Estimates, from a fitted model

Columns: ML-estimated hardness [gigapascals]; ML-estimated Debye temperature Θ_D [K]; ML-estimated thermal conductivity κ [W/(cm K)]; ML-estimated atomic volume [Å³]
Sm1.08Nb0.9Mn0.06Cr3.96 intermetallic = 6.3 319 0.11 16.3
ZrVCrPdHf = 6.0 266 0.10 16.9
ReSn0.85As0.102Si0.018Bi0.035 = 6.7 267 0.052 18.7
LaAl1.89Si0.11 (lanthanum aluminum silicide) = 4.8 358 0.09 23
Mn0.58Ta0.42B2 (manganese tantalum boride) = 21 710 0.32 8.3
Hg3I2O2 = 0.9 109 0.0063 25
O21Sn25 = 2.8 290 0.037 18.6
Ta3Ti2 = 3.6 198 0.14 17.9
PtSn0.8075Hg0.0425Sb0.12Bi0.035 = 5.7 216 0.18 19.7
P63/mcm Hf5CuIn3 = 4.3 247 0.10 21
Pd2.68Au0.32Pb intermetallic (Pm-3m) = 2.4 227 0.09 16.6
SnW2C = 5.7 285 0.25 14.5
Ce0.6Nb0.4 intermetallic = 1.2 150 0.075 27
Pd3Al4 intermetallic = 10 403 0.60 15.6
YbMg2Nd2 intermetallic = 1.1 182 0.13 31
H8B11 = 4.0 460 0.075 9.2